Surrogate-model predictions

Calculations on Fm-3m Ir2P(100) on Fd-3m Ge(100) with ML-estimated r²SCAN+rVV10 (remark: this method failed a lab check: work of separation) yield a separation work of 4.89 J m⁻².
With ML-estimated r²SCAN+rVV10, we obtain for orthorhombic RuB2(001) covered by tetragonal NbIr(101) a separation work of 5.08 J m⁻².
With ML-estimated r²SCAN+rVV10, we obtain for ZrSi(210) covered by CuPd(110) (remark: this method has passed no lab check, and failed one on pairs that react) an ideal work of separation (W_sep) of 3.44 J m⁻².
With ML-estimated r²SCAN+rVV10, we obtain for rhombohedral CuCrO2(1-102) covered by cubic TmIn3(110) (remark: this method failed a lab check: work of separation) a separation work of 1.39 J m⁻².